Learned estimates of DFT results for possibly hypothetical materials.

According to ML-r2SCAN+rVV10, Mg3ZrSe5S2 [Cmc2_1, no. 36] (remark: without LO-TO splitting) has a highest zone-center phonon of 374 cm-1.